These calculated values have been blurred a little, so none is exact

## bcc W, migration of the Ge_W–V_W pair
approximate DFT-r2SCAN results
barrier to long-range migration in three dimensions: 2.61 eV

## alpha-quartz SiO2 (P3221), Mg on Si's site next to a vacancy of O
approximate DFT-HSE06 results
remark: the host may rearrange around Mg_Si–v_O(+2); a lower state of Mg_Si–v_O(+2) may be missing; Mg_Si–v_O(+2) may not be converged; the host may rearrange around Mg_Si(0)
binding energy of the complex for Mg_Si× + V_O•• → (Mg_Si-V_O)•• (positive = bound): 2.58 eV

## BN (F-43m), Be on B's site next to Mg on B's site
approximate DFT-HSE06 results
binding energy of the complex for neutral pair from neutral constituents (positive = bound): 1.24 eV

## α-Al2O3 (R-3c), Hf on Al's site next to a vacancy of O
approximate DFT-HSE06 results
binding energy of the complex for Hf_Al′ + V_O× → (Hf_Al-V_O)′ (positive = bound): 2.52 eV

## Si2N2O (Cmc21), Ar migration by the interstitial mechanism, orthorhombic, charge 0
approximate DFT-r2SCAN results
migration barrier height along [0 0 1]: 1 eV

## zircon-type HfSiO₄, F_O–V_O
approximate DFT-HSE06 results
double acceptor level (-/2-) above Ev: 5.62 eV

## monoclinic HfO₂, In_Hf–Mg_Hf
approximate DFT-HSE06 results
remark: the host may rearrange around In_Hf–Mg_Hf(0); the host may rearrange around Mg_Hf(+1)
binding energy of the complex for In_Hf′ + Mg_Hf• → (In_Hf-Mg_Hf)× (positive = bound): 1.08 eV

## 4H-SiC, As_Si–P_Si
approximate DFT-HSE06 results
binding energy of the complex for neutral pair from neutral constituents (positive = bound): 0.4 eV

## β-Ga₂O₃, Cl_O–N_O
approximate DFT-HSE06 results
double donor level (2+/+) above Ev: 1.48 eV

## alpha-GaN, As_N–Hᵢ
approximate DFT-HSE06 results
binding energy of the complex for neutral pair from neutral constituents (positive = bound): 0.54 eV

## cubic Sc2O3 (Ia-3), N on O's site next to Si on Sc's site
approximate DFT-HSE06 results
transition level (4+/3+) above Ev: 1.83 eV

## alpha-quartz GeO₂ (P3₁21), Si_Ge–V_Ge
approximate DFT-HSE06 results
remark: the host may rearrange around Si_Ge–v_Ge(-2); Si_Ge–v_Ge(-4) may not be converged; Si_Ge–v_Ge can rearrange into a lower defect
transition level (2-/4-) above Ev: 4.54 eV